A fitted model's guesses for materials that may not exist (not simulated directly)

In3PS3 (Cm), at 300 K; ML-r2SCAN+rVV10; phonon thermal conductivity of the isotopically pure crystal 3.1 W/(m·K)